Surrogate-model predictions for materials that may not exist (not first-principles results)

Calculations on the Si_Ga defect in rhombohedral Ga4CdSb4Te in R3m, rhombohedral (in the growth that favours it most) with ML-r²SCAN+rVV10 with HSE06 band edges (remark: further charges may be stable) yield a formation energy at the VBM for charge state 0 of 0.96 eV.
With ML-r²SCAN+rVV10 with HSE06 band edges, we obtain for interstitial P in Ga7AlP8 in C2/m (in the growth that favours it most) (remark: further charges may be stable) a formation energy at the VBM for charge state 0 of 3.38 eV.
With ML-r²SCAN with HSE06 band edges, we obtain for the V_Nb defect in hexagonal Nb7BiO19 in P-6c2, hexagonal (in the growth that favours it most) (remark: further charges may be stable) a formation energy at the VBM for charge state 0 of 5.83 eV.
With ML-r²SCAN with HSE06 band edges, we obtain for the Mg_Cu defect in rhombohedral GaCuO2 in R-3m, rhombohedral (in the growth that favours it most) (remark: further charges may be stable) a formation energy at the VBM for charge state 0 of 3.59 eV.
With ML-r²SCAN with HSE06 band edges, we obtain for Li vacancy in HoLiS2 in Pnma (in the growth that favours it most) (remark: further charges may be stable) a formation energy at the VBM for charge state 0 of 1.40 eV.
With ML-r²SCAN+rVV10 with HSE06 band edges, we obtain for N on Te's site in KAg5Te3 in P42/mnm (in the growth that favours it most) (remark: further charges may be stable) a formation energy at the VBM for charge state 0 of 4.29 eV.
Calculations on the N_Se defect in monoclinic Zn2CdSe3 in Cc, monoclinic (in the growth that favours it most) with ML-r²SCAN with HSE06 band edges (remark: further charges may be stable) yield a formation energy at the VBM for charge state 0 of 3.18 eV.
With ML-r²SCAN with HSE06 band edges, we obtain for the S_As defect in tetragonal CaAs4 in P4_12_12, tetragonal (in the growth that favours it most) (remark: further charges may be stable) a formation energy at the VBM for charge state 0 of 1.92 eV.